Approximate values: calculated results with some random noise added.

In approximate HSE06, the transition level below conduction band (-5/-6) associated with W on Hf's site next to interstitial O in HfZrO4 (Pc, an ordered alloy) (remark: W_Hf–O_i(-5) may not be converged; some electrons of W_Hf–O_i(-5) may be the host's own; W_Hf–O_i(-6) may not be converged; some electrons of W_Hf–O_i(-6) may be the host's own) is 0.83 eV.
According to approximate HSE06, the transition level below conduction band (+2/+1) for a Ge–Cu defect pair (Ge<sub>Si</sub>–Cu<sub>i</sub>) in quartz (silicon(IV) oxide) (P3<sub>2</sub>21) equals 5.9 eV.
According to approximate HSE06, the transition level below conduction band (+1/0) for a Ti–Zr defect pair (TiHf–ZrHf) in baddeleyite-type hafnium(IV) oxide equals 4.86 eV.
Approximate HSE06 | a Be–vacancy defect pair (BeAl–VAl) in aluminium arsenide (remark: Be_Al–v_Al can rearrange into a lower defect) | transition level below conduction band (-3/-4) | about 0.4 eV
Result for C on O's site next to F on O's site in α-Al2O3 (R-3c) (remark: C_O–F_O(+7) has rearranged away from the named sites; C_O–F_O(+7) may not be converged; C_O–F_O(+5) may not be converged; the host may rearrange around C_O–F_O(+5)), approximate HSE06 level, transition level below conduction band (+7/+5): about 6.92 eV.
What does approximate HSE06 give for the transition level below conduction band (+1/0) of a Mg–Mg defect pair (MgIn–MgIn) in bixbyite diindium trioxide (remark: the host may rearrange around Mg_In–Mg_In(+1))? about 2.00 eV.
Note that the approximate HSE06 transition level below conduction band (+1/0) for a Si–Y defect pair (SiGe–YGe) in quartz-type germanium(IV) oxide (remark: Si_Ge–Y_Ge can rearrange into a lower defect; the host may rearrange around Si_Ge–Y_Ge(+1)) is about 4.39 eV.
For the transition level below conduction band (+2/+1) for Si on C's site next to Sn on C's site in C (Fd-3m), the approximate HSE06 value is 4.66 eV.
The transition level below conduction band (+1/0) that approximate HSE06 assigns to an Al–Sn defect pair (AlSi–SnSi) in elemental silicon (remark: Al_Si–Sn_Si(+1) may not be converged; Al_Si–Sn_Si(0) may not be converged; at or just beyond a band edge in HSE06) is 1.65 eV.
What does approximate HSE06 give for the transition level below conduction band (+1/-1) of a substitutional P impurity at the Si site (PSi) in β-trisilicon tetranitride? about 1.4 eV.
For an Al–Ti defect pair (AlMg–TiMg) in magnesium monoxide, the transition level below conduction band (+2/+1) expected from approximate HSE06 is 2.0 eV.
Estimated transition level below conduction band (+3/+1) for La on Hf's site next to N on O's site in HfSiO4 (I41/amd) (remark: La_Hf–N_O(+1) has rearranged away from the named sites; the host may rearrange around La_Hf–N_O(+1); the host may rearrange around La_Hf–N_O(+3)) (approximate HSE06): about 5.6 eV.
The transition level below conduction band (+1/0) obtained with approximate HSE06 for a Ca–Li defect pair (CaGa–LiGa) in β-gallium sesquioxide (remark: the host may rearrange around Ca_Ga–Li_Ga(+1)) is about 3.75 eV.
Applied to S on O's site next to interstitial F in α-quartz SiO2 (P3221), approximate HSE06 gives the transition level below conduction band (0/-1) as about 3.61 eV.
The approximate HSE06 number for the transition level below conduction band (+2/+1) of a P–C defect pair (P<sub>C</sub>–C<sub>i</sub>) in cubic diamond (carbon) (remark: P_C–C_i(+1) is lower with its parts further apart) is 5.64 eV.
The approximate HSE06 functional places the transition level below conduction band (-1/-2) for a F–vacancy defect pair (FS–VS) in 2H-moly disulfide (remark: at or just beyond a band edge in HSE06) at -0.05 eV.
For a Si–vacancy defect pair (SiIn–VIn) in CuAu-type GaInAs<sub>2</sub> (ordered alloy), the approximate HSE06 transition level below conduction band (-1/-2) is -0.33 eV.
When a Hf–Na defect pair (Hf<sub>Si</sub>–Na<sub>i</sub>) in low quartz (silicon(IV) oxide) (remark: the host may rearrange around Hf_Si–Na_i(-1)) is treated with approximate HSE06, the transition level below conduction band (+1/-1) is about 1.48 eV.
